## P4/mmm TiAlN2(110) [rock salt (100)] on F-43m NbFeSb(100)
ML-r2SCAN+rVV10 results
remark: this method failed a lab check
work of separation W_sep: 2.26 J m⁻²